ML-r²SCAN with HSE06 band edges gives a Ge self-interstitial in Ba2GeO4 (I4/mmm, No. 139) (at the defect's most favorable μ limit) (remark: further charges may be stable) a defect formation energy E^f for a mid-gap Fermi level of 3.62 eV.
ML-r²SCAN with HSE06 band edges predicts that O vacancy in Cu2Ga2OTe3 (C2) (in the growth that favours it most) (remark: further charges may be stable) has a defect formation energy E^f for a mid-gap Fermi level of 0.88 eV.
ML-r²SCAN with HSE06 band edges gives Mg on the Ga site in GaAs (F-43m, No. 216) (at the defect's most favorable μ limit) (remark: further charges may be stable) a defect formation energy E^f for a mid-gap Fermi level of 0.33 eV.
an ML model of the study of a defect (r²SCAN, against HSE06's band edges) gives interstitial Cl in GeSi2O6 (C2/c) (remark: further charges may be stable) an E_f(defect) at EF = (EV + EC)/2 for the most favorable chemical potentials of 2.38 eV.
an ML model of the study of a defect (r²SCAN, against HSE06's band edges) gives Mg on the Al site in Al2Zr3O6(BO3)2 (R-3, No. 148) (remark: further charges may be stable) an E_f(defect) at EF = (EV + EC)/2 for the most favorable chemical potentials of 0.29 eV.
an ML model of the study of a defect (r²SCAN+rVV10, against HSE06's band edges) predicts that Sn on the S site in WS2 (P63/mmc, No. 194) (remark: further charges may be stable) has an E_f(defect) at EF = (EV + EC)/2 for the most favorable chemical potentials of 2.30 eV.
ML-r²SCAN with HSE06 band edges predicts that Tb on the Mg site in CaMgGe2O6 (C2/c, No. 15) (at the defect's most favorable μ limit) (remark: further charges may be stable) has a defect formation energy E^f for a mid-gap Fermi level of -0.13 eV.
ML-r²SCAN+rVV10 with HSE06 band edges gives Sn on the In site in SrIn2Se4 (Fddd, No. 70) (at the defect's most favorable μ limit) (remark: further charges may be stable) a defect formation energy E^f for a mid-gap Fermi level of 0.18 eV.